Surrogate-model predictions

{"formula": "NdZn(100) covered by TbAs(100)", "xc": "estimated r2SCAN+rVV10", "interfacial work of separation [J/m2]": 2.1}
{"formula": "Pm-3m YZn(111) on Cmcm HfSi2(010)", "xc": "estimated r2SCAN+rVV10", "interfacial work of separation [J/m2]": 2.85}
{"formula": "Al(001) on TaSi2(10−11) (C40 structure)", "xc": "estimated r2SCAN+rVV10", "remark": "this method has passed no lab check, and failed one on pairs that react", "interfacial work of separation [J/m2]": 2.63}
{"formula": "B-terminated MgB2(0001) covered by Ru(0001)", "xc": "estimated r2SCAN+rVV10", "remark": "this method has passed no lab check, and failed one on pairs that react", "interfacial work of separation [J/m2]": 5.67}